ML estimates.

* Y2Mg3Zn2 (C2/m), (20-3) surface: ML-RPBE RPBE ΔE_ads(*O) -2.7 eV
* Ta-ended CuAl2-structured Ta₂B(001)/Pb(111) interface: ML-r²SCAN+rVV10 (remark: this method failed a lab check) ideal work of separation 2.6 J/m²
* Cr2Bi6TePb6O20 (P-1), (101) surface: ML-DFT-PBEsol valence band maximum below the vacuum level 4.2 eV
* Ga₄InSb₅ (Imm2): ML-r²SCAN+rVV10 lattice contribution to the thermal conductivity at room temperature (directional average, single isotope per element, r2SCAN + BTE) 17 W/(m K)